Calculated results with some random noise added

With approximate HSE06, we obtain for a complex of aluminum on the germanium site and a hydrogen interstitial in rutile GeO2 [P42/mnm] a E_B (neutral) of 4.54 eV.
Calculations on a vacant Al site as a nearest neighbour of Sc occupying one Al site in wurtzite AlN with approximate HSE06 (remark: Sc_Al–v_Al can rearrange into a lower defect) yield a 0/-1 charge-state transition energy above the VBM of 2.07 eV.
With approximate HSE06, we obtain for Si replacing a La atom next to Zr replacing a La atom in hexagonal La2O3 (remark: the host may rearrange around Si_La–Zr_La(+3)) an energy released by the reaction Si_La(+1) + Zr_La(+1) + h⁺ → Si_La–Zr_La(+3) of 0.35 eV.
Calculations on B on Ga's site next to C on As's site in zinc-blende GaAs [F-43m] with approximate HSE06 yield a neutral binding energy of -0.23 eV.
Calculations on C on O's site next to Ge on Zr's site in monoclinic ZrO2 with approximate HSE06 yield a transition level above valence band (+4/+2) of 2.16 eV.
Calculations on Nb on Ti's site next to a vacancy of O in anatase TiO2 with approximate HSE06 (remark: at or just beyond a band edge in HSE06) yield a transition level below conduction band (+3/+2) of 0.34 eV.
Calculations on the C_O substitutional defect directly beside Mg at a site normally held by Si in α-quartz SiO2 with approximate HSE06 (remark: C_O–Mg_Si(+1) may not be converged) yield a transition level above valence band (+1/0) of 4.6 eV.
With approximate HSE06, we obtain for N replacing an O atom paired with S on the O site in monoclinic HfO2 [P21/c] (remark: a level of N_O–S_O may be missing) a charge-neutral pair binding energy of 0.68 eV.
With approximate HSE06, we obtain for a complex of S replacing a Si atom and Sb substituting for Si in diamond cubic Si [Fd-3m] a neutral complex dissociation energy of 1.24 eV.
With approximate HSE06, we obtain for Sr on Hf's site next to Ta on Hf's site in Hf0.5Zr0.5O2 in hafnia's polar orthorhombic form, with Hf and Zr in alternate (001) planes (remark: Sr_Hf–Ta_Hf(-6) can rearrange into a lower defect; some electrons of Sr_Hf–Ta_Hf(-6) may be the host's own; Sr_Hf–Ta_Hf(-6) may not be converged; some electrons of Ta_Hf(-4) may be the host's own) a binding energy (positive if they attract) (Sr_Hf(-2) + Ta_Hf(-4) → Sr_Hf–Ta_Hf(-6)) of -0.81 eV.
With approximate HSE06, we obtain for Be on Si's site next to N on C's site in 4H-SiC a complex binding energy for total charge 0 of 0.8 eV.
With approximate r2SCAN, we obtain for Be_Ga + V_Ga complex, q = -4 in wurtzite GaN (remark: The guest and the vacancy have formal charges of one sign, so they may repel, and be kept together only by the definition) a rate-limiting migration barrier (within the (0 0 1) plane) of 1.8 eV.